ML estimates for possibly hypothetical materials

ML-r²SCAN predicts that BaRhIn [P-1] has an absorption of a small sphere in water (400 to 700 nm) of 21.1 μm²/μm³. ML-r²SCAN predicts that ThNiAl6 [P4/mmm, no. 123] has an absorption of a small sphere in water (400 to 700 nm) of 10.6 μm²/μm³. ML-r²SCAN predicts that Sr3Mg3CrGe5 [R-3m, no. 166] has an absorption of a small sphere in water (400 to 700 nm) of 10.8 μm²/μm³. ML-r²SCAN gives Bi7SbAs4Au8 [C2/m, no. 12] an absorption of a small sphere in water (400 to 700 nm) of 11.2 μm²/μm³. ML-r²SCAN predicts that AgIrSn2 [Pmn21, no. 31] has an absorption of a small sphere in water (400 to 700 nm) of 13.4 μm²/μm³. ML-r²SCAN gives CaHfRu6B4 [Pmmm] an absorption of a small sphere in water (400 to 700 nm) of 15.2 μm²/μm³. ML-r²SCAN predicts that Ag5Tc2 [I4/mmm, no. 139] has an absorption of a small sphere in water (400 to 700 nm) of 14.6 μm²/μm³. ML-r²SCAN predicts that Rh3Ni4 [I4/mmm, no. 139] has an absorption of a small sphere in water (400 to 700 nm) of 9.9 μm²/μm³. ML-r²SCAN gives Sn3Rh2Cu3 [Pmmm, no. 47] an absorption of a small sphere in water (400 to 700 nm) of 17.5 μm²/μm³. ML-r²SCAN gives Ba3Sr2ZrPdPt [P4/nmm, no. 129] an absorption of a small sphere in water (400 to 700 nm) of 37.7 μm²/μm³. ML-r²SCAN gives HfPdIn [P-62m] an absorption of a small sphere in water (400 to 700 nm) of 13.0 μm²/μm³. ML-r²SCAN predicts that La2Mg2Zn15 [R-3m] has an absorption of a small sphere in water (400 to 700 nm) of 9.8 μm²/μm³. ML-r²SCAN predicts that Mo5GaPt4 [P4/mmm, no. 123] has an absorption of a small sphere in water (400 to 700 nm) of 9.6 μm²/μm³. ML-r²SCAN predicts that Mg4Ag2P5 [P2/m] has an absorption of a small sphere in water (400 to 700 nm) of 12.3 μm²/μm³. ML-r2SCAN+rVV10 gives La6GaS2Se3 [Cm, no. 8] an absorption of a small sphere in water (400 to 700 nm) of 25.5 μm²/μm³. ML-r²SCAN predicts that O2Mg4AgCu3 [P-4m2, no. 115] has an absorption of a small sphere in water (400 to 700 nm) of 29.3 μm²/μm³. ML-r²SCAN gives NdMgGa [P-62m, no. 189] an absorption of a small sphere in water (400 to 700 nm) of 15.1 μm²/μm³. ML-r²SCAN predicts that BaDySn2 [Pmc21, no. 26] has an absorption of a small sphere in water (400 to 700 nm) of 12.6 μm²/μm³. ML-r²SCAN gives TiSiIrRu [Pm] an absorption of a small sphere in water (400 to 700 nm) of 6.95 μm²/μm³. ML-r²SCAN gives Mg3RhAg2In3 [P-62m] an absorption of a small sphere in water (400 to 700 nm) of 13.9 μm²/μm³. ML-r²SCAN predicts that SrLa5Zn6 [Cmmm, no. 65] has an absorption of a small sphere in water (400 to 700 nm) of 21.6 μm²/μm³. ML-r²SCAN predicts that HfRu8Si7 [R-3m, no. 166] has an absorption of a small sphere in water (400 to 700 nm) of 9.9 μm²/μm³. ML-r²SCAN gives Ni3In2Si2 [C222, no. 21] an absorption of a small sphere in water (400 to 700 nm) of 14.3 μm²/μm³. ML-r2SCAN+rVV10 gives Sr12Ce3SnO16 [Cmmm, no. 65] an absorption of a small sphere in water (400 to 700 nm) of 4.20 μm²/μm³. ML-r²SCAN gives LaPdIn4 [Pmma, no. 51] an absorption of a small sphere in water (400 to 700 nm) of 14.2 μm²/μm³. ML-r²SCAN predicts that La2NiCuGe2 [P-6m2, no. 187] has an absorption of a small sphere in water (400 to 700 nm) of 19.5 μm²/μm³. ML-r²SCAN predicts that Ti3Mg3O [Fd-3m, no. 227] has an absorption of a small sphere in water (400 to 700 nm) of 16.8 μm²/μm³. ML-r²SCAN predicts that La2Rh5Sn2 [P4/mmm, no. 123] has an absorption of a small sphere in water (400 to 700 nm) of 16.5 μm²/μm³. ML-r²SCAN gives Mg5Ga [P-62m, no. 189] an absorption of a small sphere in water (400 to 700 nm) of 4.64 μm²/μm³. ML-r²SCAN gives NbFeZn4 [F-43m, no. 216] an absorption of a small sphere in water (400 to 700 nm) of 10.9 μm²/μm³. ML-r²SCAN predicts that LaZnIn2Ge [I4mm, no. 107] has an absorption of a small sphere in water (400 to 700 nm) of 11.4 μm²/μm³. ML-r²SCAN gives Ca5Pd6Ga [Immm, no. 71] an absorption of a small sphere in water (400 to 700 nm) of 36.1 μm²/μm³.